{"formula": "Fe5PdMg2", "sg": "I4/mmm", "xc": "ML-r2SCAN", "spin polarization P at the Fermi energy [%]": -53}
{"formula": "CaLa2Mn2Fe2Cu5", "sg": "P4mm", "xc": "ML-r2SCAN", "spin polarization P at the Fermi energy [%]": -13}